Formula, Space group, Case, Functional, Remark, Result
LaRh2Ga2, P4/nmm, -, ML-DFT (r2SCAN), -, phonon-limited resistivity at 300 K 64 μΩ cm
MoPt on amorphous SiO2, -, -, ML-DFT (r2SCAN), a learned potential made the glass; this method failed a lab check, effective work function 4.58 eV
a-Co61Nb17Hf12Si10 (at.%), -, -, ML-DFT (r2SCAN), a learned potential made the glass; the modulus is about 15% above a fully relaxed glass's, Young's modulus 155 GPa
TiRe on AlN(0001), -, -, ML-r2SCAN with HSE06 band edges, this method failed a lab check, electron barrier 2.31 eV
monolayer MoSSe (S side down) on ZrC(100), -, -, ML-r2SCAN+rVV10 with HSE06 band edges, this method failed a lab check, electron barrier 0.13 eV
a-SiO2/a-HfO2 heterostructure with a ternary oxide interlayer of 75 cation% Sn and 25 cation% Ge, -, -, ML-DFT (r2SCAN), a learned potential made the glass; this method failed a lab check; the HfO2 is largely crystalline, threshold shift -0.036 V
Ca4Zn2AgGeBr8F8, P-1, -, ML-DFT (r2SCAN), -, shear modulus 10.6 GPa
Ag3SbS4, Pmn21, "(210) surface, from the bulk band edges", ML-r2SCAN+rVV10, -, ionization energy 5.80 eV